Estimated by a model fitted to DFT

* C15 YNi₂(111) on a β-PbF₂(111) substrate: ML-r2SCAN+rVV10 (remark: this method failed a lab check: work of separation) work of separation 1.91 J m⁻²
* I-4 Zr3Te(110) on P6/mmm NbB2(10-11): ML-r2SCAN+rVV10 work of separation 4.14 J m⁻²
* cubic TaIr₃(111) on a tetragonal ZnF₂(101) substrate: ML-r2SCAN+rVV10 (remark: this method failed a lab check: work of separation) work of separation 1.5 J m⁻²
* I4/mcm W2B(001) on Fm-3m Pt(100): ML-r2SCAN+rVV10 work of separation 6.74 J m⁻²